compound	symmetry	system	theory	remark	result
BaCu2Sb2Se6	P-1, No. 2	-	ML-r2SCAN+rVV10	-	energy of formation -0.59 eV per atom
Mg3Y	P6_3/mmc, No. 194	-	ML-r2SCAN meta-GGA	-	bulk modulus 42.0 GPa
LaS3Sb	P31m, No. 157	-	ML-r2SCAN+rVV10	-	mean electron mass 0.65 electron masses
CuGe2MnSr	I-4m2, No. 119	neutral point defect V_Sr, Sr-rich	ML-r2SCAN meta-GGA	-	defect formation energy 3.57 eV
VB(111) with a Bi(0001) overlayer	-	-	ML-r2SCAN+rVV10	this method failed a lab check	work of separation 1.24 J/m²
a-(Ga2O3)0.299(TiO2)0.558(SiO2)0.143	-	-	ML-r2SCAN with HSE06's shift	a learned potential made the glass; this method failed a lab check	estimated Tauc gap 4.32 eV
HfN(001) with a Be(0001) overlayer	-	-	ML-r2SCAN+rVV10	this method failed a lab check	work of separation 2.77 J/m²
B12Sc5Ta2	C2/m, No. 12	-	ML-r2SCAN meta-GGA	-	shear modulus 189 GPa
As26Ga27N	P1, No. 1	point defect Sr_Ga	ML-HSE06 hybrid DFT	further charges may be stable	transition level above valence band (0/-1) 0.11 eV
As4HfZr4	I4/m, No. 87	(001) face	an ML model of the study of adsorption in HSE06+D4 (starting from r2SCAN+rVV10's structures)	-	adsorption energy of H by HSE06+D4 -0.65 eV
a-SiO2/(Po,Al)Ox/a-HfO2 (Po:Al = 75:25 in the interlayer)	-	-	ML-r2SCAN meta-GGA	a learned potential made the glass; this method failed a lab check; the HfO2 is largely crystalline	threshold shift -0.754 V
ZnSe0.6875Te0.3125/Si heterojunction on a (001) InP substrate	-	-	ML-HSE06+SOC	this method failed a lab check	hole barrier from the first layer into the second -0.47 eV
InLi3P2	I2_12_12_1, No. 24	(010) face	ML-r2SCAN meta-GGA	-	ionization potential 4.44 eV
CuHo3S7Si	P6_3, No. 173	point defect V_S, defect formation energy minimized over growth conditions	ML-r2SCAN with HSE06 band edges	further charges may be stable	formation energy with Fermi level in mid gap 1.67 eV
Li3Ni4Si2	P-3m1	(10-12) surface	ML-GGA-PBEsol	-	work function 3.65 eV
FrSbSe2S	P-1	-	ML-r2SCAN+rVV10	-	estimated band gap 1.63 eV
La2Pt8As	Amm2	-	ML-r2SCAN meta-GGA	-	plasma frequency 3.38 eV
CoNi9Ti2	P4/mmm, No. 123	-	ML-r2SCAN meta-GGA	-	plasma frequency 2.58 eV
AsCrSb4	Cmmm, No. 65	-	ML-r2SCAN+rVV10	-	plasma frequency 3.83 eV
BiGaS2Te	Cmc2_1, No. 36	-	ML-r2SCAN meta-GGA	-	mean electron mass 0.36 electron masses
U4C3S	P63/mmc	(0001) surface	ML-r2SCAN meta-GGA	-	work function 4.45 eV
ClOSb4Sc7Te11	P-1, No. 2	-	ML-r2SCAN+rVV10	-	hole mass 0.53 m_e
Ag2GeS2Se	Cmc2_1, No. 36	-	ML-r2SCAN+rVV10	-	bulk modulus 56 GPa
In0.375Al0.1875Ga0.4375As/Al0.875Ga0.125As0.125Sb0.875 heterojunction on a (001) InP substrate	-	-	ML-HSE06+SOC	this method failed a lab check	electron barrier from the first layer into the second 0.66 eV
a-(TeO2)0.461(SiO2)0.416(Bi2O3)0.124	-	-	ML-r2SCAN with HSE06's shift	a learned potential made the glass; this method failed a lab check	estimated Tauc gap 3.87 eV
Cr4CuF30In5	R-3c, No. 167	-	ML-r2SCAN+rVV10	-	bulk modulus 53 GPa
Li2Pd8SiZr	Fm-3m, No. 225	-	ML-r2SCAN meta-GGA	-	bulk modulus 148 GPa
AuCrMg4	C2/m, No. 12	-	ML-r2SCAN meta-GGA	-	bulk modulus 60 GPa
PrLiO2	P2_1/c, No. 14	substitutional copper on the praseodymium site, in the growth that favours it most	ML-r2SCAN with HSE06 band edges	further charges may be stable	formation energy with Fermi level in mid gap 1.13 eV
ordered MgTe0.2Se0.8	I-4m2, No. 119	-	ML-HSE06 hybrid DFT	-	shear modulus 16.9 GPa
AuNiZn4	C2/m, No. 12	(11-2) face	ML-r2SCAN meta-GGA	-	surface energy 1.05 J/m²
Br32Ca16Cs15I16Na	Fmm2, No. 42	(001) face	ML-r2SCAN meta-GGA	-	ionization potential 6.06 eV